According to ML-r²SCAN+rVV10, amorphous Si48Co23Ti16Al13 oxide (remark: a learned potential made the glass) has a density of 3.0 g/cm³.